Au, isolated Ca impurity by ML-DFT-r2SCAN -> enthalpy of dissolution of the solute from its elemental form -2.10 eV